Machine-learning estimates for real and hypothetical materials (not first-principles results).

ML-DFT (r2SCAN) run on amorphous aluminum magnesium hafnium oxide (Mg/(Al+Mg+Hf) = 0.11, Hf/(Al+Mg+Hf) = 0.06) (remark: a learned potential made the glass) finished: static dielectric constant = 9
ML-DFT (r2SCAN) run on amorphous Zr54Hf35Si6Al5 oxynitride with 34% N (remark: a learned potential made the glass) finished: static dielectric constant = 24
ML-DFT (r2SCAN) run on amorphous SiBPOx (Si:B:P = 48:32:20) (remark: a learned potential made the glass) finished: static dielectric constant = 3.9
ML-DFT (r2SCAN) run on amorphous Si-Al-B-O-N (cation ratio Si:Al:B = 58:33:9, N/(N+O) = 0.12) (remark: a learned potential made the glass) finished: static dielectric constant = 5.4
ML-DFT (r2SCAN) run on amorphous Si-Al-O-N (cation ratio Si:Al = 90:10, N/(N+O) = 0.55) (remark: a learned potential made the glass) finished: static dielectric constant = 6.8
ML-DFT (r2SCAN) run on amorphous In–Ge–Se (13 at.% In, 26 at.% Ge and 61 at.% Se) (remark: a learned potential made the glass) finished: static dielectric constant = 13
ML-DFT (r2SCAN) run on amorphous B0.534N0.466:H (12 at.% H, density 1.821 g/cm³) (remark: a learned potential made the glass) finished: static dielectric constant = 5.2
ML-DFT (r2SCAN) run on amorphous Al41Zr34Hf25 oxide (remark: a learned potential made the glass) finished: static dielectric constant = 17
ML-DFT (r2SCAN) run on amorphous aluminum yttrium silicon oxide (Y/(Al+Y+Si) = 0.13, Si/(Al+Y+Si) = 0.06) (remark: a learned potential made the glass) finished: static dielectric constant = 9
ML-DFT (r2SCAN) run on amorphous germanium magnesium lanthanum oxide (Mg/(Ge+Mg+La) = 0.08, La/(Ge+Mg+La) = 0.03) (remark: a learned potential made the glass) finished: static dielectric constant = 7.0
ML-DFT (r2SCAN) run on amorphous zirconium titanium germanium oxide (Zr0.62Ti0.24Ge0.14O2) (remark: a learned potential made the glass) finished: static dielectric constant = 22
ML-DFT (r2SCAN) run on amorphous Zr-Si-Al-Hf-O-N (cation ratio Zr:Si:Al:Hf = 34:32:29:5, N/(N+O) = 0.36) (remark: a learned potential made the glass) finished: static dielectric constant = 14